a-Sc0.6Al0.4O1.5 on a Si substrate
functional: ML-r²SCAN with hybrid band edges
remark: a learned potential made the glass; this method failed a lab check
electron barrier: 1.68 eV

amorphous BYO3 on GaN
functional: ML-r²SCAN with hybrid band edges
remark: a learned potential made the glass; this method failed a lab check
electron barrier: 2.71 eV

amorphous Zr0.6Hf0.4O2 on Si
functional: ML-r²SCAN with hybrid band edges
remark: a learned potential made the glass; this method failed a lab check
electron barrier: 1.21 eV

a-Ta0.9Zr0.1O2.45 on a GaAs substrate
functional: ML-r²SCAN with hybrid band edges
remark: a learned potential made the glass; this method failed a lab check
electron barrier: 1.17 eV

a-RaO on a GaN substrate
functional: ML-r²SCAN with hybrid band edges
remark: a learned potential made the glass; this method failed a lab check
electron barrier: 0.56 eV

amorphous Ge0.6Zr0.4O1.4 on 4H-SiC
functional: ML-r²SCAN with hybrid band edges
remark: a learned potential made the glass; this method failed a lab check
electron barrier: 0.33 eV

amorphous Hf0.8Er0.2O1.9 on GaN
functional: ML-r²SCAN with hybrid band edges
remark: a learned potential made the glass; this method failed a lab check; 4f levels left out
electron barrier: 1.83 eV

a-TbO1.29N0.14 on a GaN substrate
functional: ML-r²SCAN with hybrid band edges
remark: a learned potential made the glass; this method failed a lab check; 4f levels left out
electron barrier: 1.18 eV

a-Sn0.8Ta0.2O2.1 on a Si substrate
functional: ML-r²SCAN with hybrid band edges
remark: a learned potential made the glass; this method failed a lab check
electron barrier: -0.82 eV

a-Dy2Zn2O5 on a GaN substrate
functional: ML-r²SCAN with hybrid band edges
remark: a learned potential made the glass; this method failed a lab check; 4f levels left out
electron barrier: 0.34 eV

a-Zr2Ga2O7 on a Si substrate
functional: ML-r²SCAN with hybrid band edges
remark: a learned potential made the glass; this method failed a lab check
electron barrier: 0.78 eV

a-Al0.5Sc0.5O1.09N0.27 on a 4H-SiC substrate
functional: ML-r²SCAN with hybrid band edges
remark: a learned potential made the glass; this method failed a lab check
electron barrier: 0.70 eV

amorphous Sc0.7La0.3O0.91N0.39 on GaN
functional: ML-r²SCAN with hybrid band edges
remark: a learned potential made the glass; this method failed a lab check
electron barrier: 1.09 eV

amorphous Hf0.7Nb0.3O2.15 on 4H-SiC
functional: ML-r²SCAN with hybrid band edges
remark: a learned potential made the glass; this method failed a lab check
electron barrier: 0.19 eV

amorphous Lu0.9Ta0.1O1.37N0.15 on monolayer WSe2
functional: ML-r²SCAN with hybrid band edges
remark: a learned potential made the glass; this method failed a lab check
electron barrier: 2.42 eV

a-Si0.6Sc0.4O1.8 on a single-layer MoS2 substrate
functional: ML-r²SCAN with hybrid band edges
remark: a learned potential made the glass; this method failed a lab check
electron barrier: 2.70 eV

a-Ga0.6Er0.4O1.09N0.27 on a SiGe substrate
functional: ML-r²SCAN with hybrid band edges
remark: a learned potential made the glass; this method failed a lab check; 4f levels left out
electron barrier: 0.77 eV

a-Zr0.9Ti0.1O2 on a 4H-SiC substrate
functional: ML-r²SCAN with hybrid band edges
remark: a learned potential made the glass; this method failed a lab check
electron barrier: 0.15 eV

a-Ti0.9Hf0.1O1.22N0.52 on a 4H-SiC substrate
functional: ML-r²SCAN with hybrid band edges
remark: a learned potential made the glass; this method failed a lab check
electron barrier: -0.83 eV

a-B0.6Ti0.4O1.46N0.16 on a Si substrate
functional: ML-r²SCAN with hybrid band edges
remark: a learned potential made the glass; this method failed a lab check
electron barrier: 0.76 eV

a-Ga0.8Si0.2Se1.16N0.29 on a 4H-SiC substrate
functional: ML-r²SCAN with hybrid band edges
remark: a learned potential made the glass; this method failed a lab check
electron barrier: 0.26 eV

a-Si0.7Ti0.3O1.45N0.36 on a single-layer WSe2 substrate
functional: ML-r²SCAN with hybrid band edges
remark: a learned potential made the glass; this method failed a lab check
electron barrier: 0.61 eV

a-Mg0.8Al0.2O1.1 on an InGaSb2 substrate
functional: ML-r²SCAN with hybrid band edges
remark: a learned potential made the glass; this method failed a lab check
electron barrier: 2.66 eV

a-Hf0.7Ge0.3O1.45N0.36 on a GaN substrate
functional: ML-r²SCAN with hybrid band edges
remark: a learned potential made the glass; this method failed a lab check
electron barrier: 1.39 eV